Task: estimate the ML-r²SCAN result for Sr₂RhPtIn₄ (space group No. 38).
Answer: plasma frequency 4.14 eV

Task: estimate the ML-r²SCAN result for Zr₂Pd₄AgSi₃ (space group No. 160).
Answer: plasma frequency 3.32 eV

Task: estimate the ML-r²SCAN result for V₆MoRu (space group No. 38).
Answer: plasma frequency 5.66 eV

Q: What does ML-r²SCAN give for Hf16ZnCo3Cu3Pt (space group P4/mmm)?
A: The plasma frequency is 2.57 eV.

Task: estimate the ML-r²SCAN, from the Fermi surface result for Sc8Ru2In (space group Imm2).
Answer: mean plasma frequency 1.59 eV

Q: What does ML-r²SCAN give for SrZn₅ (space group No. 191)?
A: The plasma frequency is 5.93 eV.

Q: What does ML-r²SCAN give for La₅Hf (space group No. 12)?
A: The plasma frequency is 3.01 eV.

Q: What does ML-r²SCAN give for La₆CoRhIn₂ (space group No. 2)?
A: The plasma frequency is 2.30 eV.

Task: estimate the ML-r²SCAN result for Mg₅Ru₆Pd (space group No. 65).
Answer: plasma frequency 4.20 eV

Q: What does ML-r²SCAN give for Hf₂RhMn₃ (space group No. 166)?
A: The plasma frequency is 2.72 eV.

Q: What does ML-r²SCAN give for La₂Rh₂O₇ (space group No. 227)?
A: The plasma frequency is 1.41 eV.

Task: estimate the ML-r²SCAN result for MgTaN₂ (space group No. 40).
Answer: plasma energy in r2SCAN 3.17 eV